## sinoite (disilicon dinitride oxide), Cl-for-N substitution
ML-HSE results
remark: further charges may be stable
transition level below conduction band (+1/0): 3.64 eV